# Properties predicted by machine learning

* Au1 Ga2 Y1 (space group Cmcm): ML-DFT (r2SCAN) electron-phonon resistivity at 300 K 26 μΩ cm
* ordered AuIn1.5Al0.5 (space group P-4m2): ML-DFT (r2SCAN) electron-phonon resistivity at 300 K 8 μΩ cm
* Bi2 Cu1 Ni1 (space group P-3m1): ML-DFT (r2SCAN) electron-phonon resistivity at 300 K 11 μΩ cm
* C7 N12 V9 Y1 (space group P4mm): ML-DFT (r2SCAN) electron-phonon resistivity at 300 K 71 μΩ cm
* Sc7Ni2Pd9 (space group Immm): ML-DFT (PBEsol) electron-phonon resistivity at 300 K 19 μΩ cm
* Hf1 N5 Sc4 (space group I4/mmm): ML-DFT (r2SCAN) electron-phonon resistivity at 300 K 16 μΩ cm
* Y1 Zn7 (space group Im-3m): ML-PBEsol+SOC electron-phonon resistivity at 300 K 15 μΩ cm
* Pd3 Ta1 (space group P4/mmm): ML-PBEsol+SOC electron-phonon resistivity at 300 K 15 μΩ cm